Provenance: each value below was estimated by a machine-learned model emulating the named method, and none was calculated or measured. Some random noise has been added.

In the case of a single Ge atom replacing Si in the interfacial region of Er/Si(001) (remark: an idealized interface), the segregation energy per atom (most stable interface position minus a position inside the semiconductor) from surrogate r2SCAN is -0.1 eV.
For reference, the surrogate r2SCAN segregation energy (energy change on moving the dopant from inside the semiconductor to its most stable interface site) for the V/SiGe(001) interface with Sn at a site normally held by Si (remark: an idealized interface) is about -0.6 eV.
Property: energy of segregation (dopant at the optimal interface site minus dopant in the semiconductor); system: a single S interstitial at the boundary between Si(110) and a film of Nb (bcc) (remark: an idealized interface); surrogate r2SCAN value: -1.6 eV.
Property: segregation energy per dopant atom; system: substitutional Bi at the boundary between Si(001) and a film of Zr2Cu (relaxed from COD 1524981) (remark: an idealized interface); surrogate r2SCAN value: -1.62 eV.
Checked the surrogate r2SCAN interfacial dopant segregation energy for the Se-on-Si substitution located at the Si(001)/AuCu boundary (remark: an idealized interface) and got about -1.9 eV.
Applied to substitutional N on the Si site at the plane of contact between Ni2B (relaxed from COD 1511265) and Si(111) (remark: an idealized interface), surrogate r2SCAN gives the segregation energy as -2.1 eV.
